At the ML-r2SCAN+rVV10 level, the Pt3Sn (111)/Ta2Si (112) (CuAl2 structure) interface (remark: this method failed a lab check) shows a work of separation of 4.11 J/m².
According to ML-r2SCAN+rVV10, the Zr (0001)/LaAlO3 (10−10) (rhombohedral perovskite structure) interface (remark: this method failed a lab check) has a work of separation of 1.97 J/m².
At the ML-r2SCAN+rVV10 level, Tl(0001) on MoC(10−10) (tungsten carbide structure) (remark: this method failed a lab check) shows a work of separation of 1.60 J/m².
At the ML-r2SCAN+rVV10 level, the Au (111)/TiC (001) (rock salt structure) interface (remark: this method failed a lab check) shows a work of separation of 1.84 J/m².